Surrogate-model predictions

Pm-3m TmAu(110) on P-421m AgYTe2(001) by estimated r²SCAN+rVV10 (remark: this method failed a lab check: work of separation) => work of separation 1.2 J/m²